Machine-learning estimates, not calculations

hexagonal Sr (10-10) on tetragonal VNi3 (112) by ML-estimated r2SCAN+rVV10 => work of separation W_sep 2.28 J m-2
orthorhombic BaPdS2 (010) on trigonal BaZnO2 (10-10) by ML-estimated r2SCAN+rVV10 => work of separation W_sep 1.27 J m-2
Co (0001)/N-ended Ti3AlN (111) (antiperovskite type) stack by ML-estimated r2SCAN+rVV10 (remark: this method has passed no lab check, and failed one on pairs that react) => work of separation W_sep 3.69 J m-2
orthorhombic RuSb2 (010) on cubic NaCl (110) by ML-estimated r2SCAN+rVV10 => work of separation W_sep 0.26 J m-2
orthorhombic InVO4 (010) on tetragonal AgInS2 (101) by ML-estimated r2SCAN+rVV10 => work of separation W_sep 0.67 J m-2
tetragonal CoPt (100) on tetragonal Ga2AsP (112) [zincblende (110)] by ML-estimated r2SCAN+rVV10 (remark: this method failed a lab check: work of separation) => work of separation W_sep 2.44 J m-2
NiAl (110)/HfGeO4 (001) (scheelite type) stack by ML-estimated r2SCAN+rVV10 (remark: this method failed a lab check: a work of adhesion's change between two substrates) => work of separation W_sep 1.24 J m-2
P-3m1 PtTe2(0001) on Fm-3m Co(100) by ML-estimated r2SCAN+rVV10 => work of separation W_sep 1.83 J m-2
orthorhombic Ti6Ge5 (010) on cubic K2Se (110) by ML-estimated r2SCAN+rVV10 (remark: this method failed a lab check: work of separation) => work of separation W_sep 0.97 J m-2
Ni(001) on Pd2Si(0001) (Fe2P structure) by ML-estimated r2SCAN+rVV10 (remark: this method has passed no lab check, and failed one on pairs that react) => work of separation W_sep 3.52 J m-2
hexagonal SrPd5 (0001) on orthorhombic SrCaSn (100) by ML-estimated r2SCAN+rVV10 (remark: this method failed a lab check: work of separation) => work of separation W_sep 2.54 J m-2
orthorhombic Ti3B4 (001) on hexagonal NiSb (10-10) by ML-estimated r2SCAN+rVV10 => work of separation W_sep 2.42 J m-2